Machine-learning estimates, not calculations

ZrSiO4 in I41/amd, 1NN complex of In substituting for Zr with the C_O substitutional defect by ML-predicted HSE06 => binding energy of the neutral pair 3.08 eV
wurtzite GaN, complex of Lu at a Ga site and interstitial Be by ML-HSE06 => energy lowering upon pairing, Lu_Ga(0) + Be_i(+2) → Lu_Ga–Be_i(+2) 0.36 eV
silicon, complex of O replacing a Si atom and a Sn atom occupying a Si site by ML-estimated HSE06 => pair binding energy at total charge +1 0.71 eV
CdTe, 0 state of interstitial Sn atoms, zinc-blende by ML-HSE06 => diffusion barrier 0.66 eV